Estimated by a model fitted to DFT

Within ML-HSE06, interstitial F next to interstitial K in 4H-SiC is found to have a defect-pair binding energy for F_i(-1) + K_i(+1) → F_i–K_i(0) of 0.88 eV.